Calculated results with some random noise added

With approximate hybrid DFT (HSE06), we obtain for substitutional Ti on the Hf site in monoclinic hafnium dioxide an ε(+/0) − Ev of 0.93 eV. Calculations on substitutional Be on the Ga site paired with a missing N atom in wurtzite gallium(III) nitride with approximate hybrid DFT (HSE06) yield a pairing energy ((Be_Ga–v_N)⁰ from Be_Ga⁻ + v_N⁺, positive if bound) of 1.11 eV. With approximate hybrid DFT (HSE06), we obtain for substitutional N on the O site in monoclinic ordered Hf₀.₅Zr₀.₅O₂ (space group Pc, #7) (chemically ordered alloy) an ε(3+/2+) − Ev of 1.43 eV. With approximate hybrid DFT (HSE06), we obtain for substitutional Al on the Zn site paired with a missing Zn atom in zincblende zinc(II) sulfide (remark: the host may rearrange around Al_Zn–v_Zn(+1)) an ε(+/-) − Ev of 0.3 eV. With approximate hybrid DFT (HSE06), we obtain for substitutional Be on the B site paired with a missing B atom in h-boron nitride (remark: Be_B–v_B can rearrange into a lower defect; v_B can rearrange into a lower defect) a pairing energy ((Be_B–v_B)⁻ from Be_B⁻ + v_B⁰, positive if bound) of 1.53 eV. With approximate hybrid DFT (HSE06), we obtain for substitutional Si on the La site paired with substitutional Sr on the La site in hexagonal lanthanum(III) oxide (remark: the host may rearrange around Si_La–Sr_La(+2); the host may rearrange around Sr_La(+1)) a pairing energy ((Si_La–Sr_La)²⁺ from Si_La⁺ + Sr_La⁺, positive if bound) of 0.56 eV. Calculations on a germanium–oxygen divacancy in rutile germanium oxide (space group P4₂/mnm, #136) with approximate hybrid DFT (HSE06) (remark: v_Ge–v_O(+2) can rearrange into a lower defect; the host may rearrange around v_Ge–v_O(+2); a lower state of v_Ge–v_O(+2) may be missing; the host may rearrange around v_Ge–v_O(+1); v_Ge–v_O can rearrange into a lower defect) yield an Ec − ε(2+/+) of 3.1 eV. With approximate DFT (r2SCAN), we obtain for Mn migration by the interstitial mechanism in HfSiO4 (space group I41/amd) (zircon-type, charge +3, unpaired electrons: 4) a migration energy barrier along the [0 0 1] direction of 0.95 eV. Calculations on substitutional Cl on the O site paired with substitutional Cl on the O site in β-gallia (space group C2/m, #12) with approximate hybrid DFT (HSE06) yield a pairing energy (EF at midgap, positive if bound) of -0.01 eV. With approximate hybrid DFT (HSE06), we obtain for substitutional C on the O site paired with substitutional Mg on the Si site in α-quartz silicon dioxide (space group P3₂21, #154) (remark: the host may rearrange around Mg_Si(0)) a pairing energy (neutral defects, positive if bound) of 4.94 eV. Calculations on substitutional Hf on the Al site in wurtzite aluminum nitride (space group P6₃mc, #186) with approximate hybrid DFT (HSE06) yield an ε(0/-) − Ev of 5.4 eV. With approximate DFT (r2SCAN), we obtain for diffusion of Al-site W via Al vacancies in fcc aluminum a migration energy (Em) for three-dimensional transport of 3.04 eV. With approximate hybrid DFT (HSE06), we obtain for substitutional N on the O site paired with substitutional W on the In site in monoclinic IGZO (InGaZnO₄) (space group P2/m, #10) (chemically ordered alloy) (remark: N_O–W_In(+5) is lower with its parts further apart; the host may rearrange around N_O–W_In(+5); N_O–W_In(+5) may not be converged) an Ec − ε(5+/2+) of 3 eV. Calculations on substitutional Fe on the Al site in corundum (aluminium oxide) with approximate hybrid DFT (HSE06) yield an ε(2+/+) − Ev of 1.13 eV. With approximate hybrid DFT (HSE06), we obtain for K migration by the interstitial mechanism in Y2O3 (space group Ia-3) (bixbyite, charge +1) a migration energy (Em) for three-dimensional transport of 1.87 eV. With approximate DFT (r2SCAN), we obtain for Cu diffusing interstitially in bixbyite scandium(III) oxide (2+ charge state, unpaired electrons: 1) a migration energy (Em) for three-dimensional transport of 0.27 eV. Calculations on Sr migration by the vacancy mechanism in ZrO2 (space group P21/c) (monoclinic, on Zr's site, paired with a vacancy of Zr, charge -6) with approximate DFT (r2SCAN) (remark: The guest and the vacancy have formal charges of one sign, so they may repel, and be kept together only by the definition) yield a migration energy barrier along the [0 1 0] direction of 3.52 eV. With approximate hybrid DFT (HSE06), we obtain for P on Si's site next to P on Si's site in ZrSiO4 (space group I41/amd) (remark: some electrons of P_Si–P_Si(-4) may be the host's own; P_Si–P_Si(-4) may not be converged) an ε(2-/4-) − Ev of 6.18 eV. Calculations on substitutional Al on the Ti site paired with substitutional Mg on the Ti site in anatase titania with approximate hybrid DFT (HSE06) (remark: the host may rearrange around Al_Ti–Mg_Ti(0); the host may rearrange around Mg_Ti(+1)) yield a pairing energy ((Al_Ti–Mg_Ti)⁰ from Al_Ti⁻ + Mg_Ti⁺, positive if bound) of 1.09 eV. With approximate hybrid DFT (HSE06), we obtain for F on O's site next to interstitial H in Si2N2O (space group Cmc21) (remark: the host may rearrange around F_O–H_i(0)) a pairing energy ((F_O–Hᵢ)⁰ from F_O⁺ + Hᵢ⁻, positive if bound) of 2.75 eV. With approximate hybrid DFT (HSE06), we obtain for Sb migration by the interstitial mechanism in BAs (space group F-43m) (zinc-blende, charge +1) a migration energy (Em) for three-dimensional transport of 3.6 eV. With approximate hybrid DFT (HSE06), we obtain for substitutional Be on the Si site paired with substitutional P on the C site in 4H-silicon carbide a pairing energy ((Be_Si–P_C)⁻ from Be_Si²⁻ + P_C⁺, positive if bound) of 1.78 eV. With approximate hybrid DFT (HSE06), we obtain for substitutional Ga on the P site in ZB indium(III) phosphide an ε(0/-) − Ev of 0.53 eV. Calculations on substitutional Sn on the In site paired with substitutional W on the In site in bixbyite indium sesquioxide (space group Ia3̄, #206) with approximate hybrid DFT (HSE06) yield a pairing energy (neutral defects, positive if bound) of -0.47 eV.